# A fitted model's guesses for materials that may not exist (not simulated directly)

orthorhombic ZnUMgTe$_3$ in Pnma, No. 62, (001) surface by ML-r2SCAN+rVV10 -> IP 4.41 eV
AgVMoTeO8 in P21/c by ML-DD-r2SCANH with spin-orbit coupling -> estimated band gap E$_g$ 3.89 eV
trigonal ScCuPo$_2$ in P3m1, No. 156, substitutional N impurity at the Po site, optimal growth conditions for forming the defect by ML-r2SCAN with HSE06 band edges (remark: further charges may be stable) -> formation energy with the Fermi level at midgap 1.38 eV
triclinic Fe$_3$Sc$_4$O$_9$ in P$\bar{1}$, No. 2 by ML-r2SCAN -> modulus of rigidity (G) 66 GPa
MgAg(SO4)2 in C2/m by ML-r2SCAN -> modulus of rigidity (G) 33.9 GPa
trigonal Nb$_4$Hf$_4$Sc$_2$NaN$_{11}$ in P$\bar{3}$m1, No. 164, (0001) surface by an ML model of the study of adsorption in HSE06 (starting from r2SCAN's structures) -> N adsorption energy (HSE06) 1.93 eV
monoclinic RuNiSe$_4$ in P2$_1$/c, No. 14, (011) surface by ML-r2SCAN -> surface energy per unit area 0.74 J/m²
tetragonal Pt$_9$GeAs$_2$ in P4/mmm, No. 123 by ML-r2SCAN -> intraband plasma frequency 2.91 eV
glassy germanium-antimony-selenium-sulfur (14 at.% Ge, 39 at.% Sb, 12 at.% Se and 35 at.% S) by ML-r2SCAN+D3 (remark: a learned potential made the glass) -> formation energy E$_f$ -0.13 eV per atom
rhombohedral HfMgN$_2$ in R$\bar{3}$m, No. 166, (11$\bar{2}$6) surface, from the bulk band edges by ML-HSE06 -> IP 4.72 eV
LaY3C3 in R3c by ML-HSEsol -> ε(0) 70
P2$_1$/m HfSe$_3$(001)/Pnma Ba$_3$GeO(010) by ML-r2SCAN+rVV10 (remark: this method failed a lab check) -> ideal work of separation 0.98 J/m²
tetragonal Zn$_4$Ni$_2$Ti$_5$ in I4/mmm, No. 139 by ML-r2SCAN -> intraband plasma frequency 2.36 eV
rhombohedral Sn$_2$Ge$_4$Si$_7$ in R$\bar{3}$m, No. 166, neutral Ge monovacancy, Ge-rich conditions by ML-r2SCAN+rVV10 -> ΔE$_f$ 2.79 eV
KBa3Hf2Ti2O12 in P-4m2 by ML-r2SCAN -> compression modulus 170 GPa
monoclinic NbEuBa$_2$O$_6$ in C2/c, No. 15 by ML-r2SCAN -> m$_e$* 8.0 m_e